Estimates for ideal, clean interfaces

SrMg(110) [Pm3̄m] deposited on OsP₂(001) [Pnnm] by surrogate r²SCAN+rVV10 (remark: this method failed a lab check: work of separation) => interface separation energy 2.53 J m-2
Pm-3m BaMoO3(100) on P-6m2 ZrTe(11-20) by surrogate r²SCAN+rVV10 => interface separation energy 1.65 J m-2
Fm-3m DyH2(111) on P3121 AlPO4(0001) by surrogate r²SCAN+rVV10 (remark: this method failed a lab check: work of separation) => interface separation energy 1.51 J m-2
Re(0001) [P6₃/mmc] deposited on Ni₃S₂(011̄2) [R32] by surrogate r²SCAN+rVV10 => interface separation energy 3.24 J m-2
TbHg(111) [Pm3̄m] deposited on Ti₂Se(010) [Pnnm] by surrogate r²SCAN+rVV10 => interface separation energy 2.73 J m-2
Ir(111) on Sr-ended SrHfO3(101) (orthorhombic perovskite structure) by surrogate r²SCAN+rVV10 (remark: this method failed a lab check: a work of adhesion's change between two substrates) => work of interfacial separation per unit area 1.09 J m-2
YSi₂(101̄0) [P6/mmm] deposited on Al₄C₃(0001) [R3̄m] by surrogate r²SCAN+rVV10 (remark: this method failed a lab check: work of separation) => interface separation energy 1.07 J m-2
P-4m2 InGaAs2(112) [zincblende (110)] on Fm-3m RbH(110) by surrogate r²SCAN+rVV10 => interface separation energy 1.12 J m-2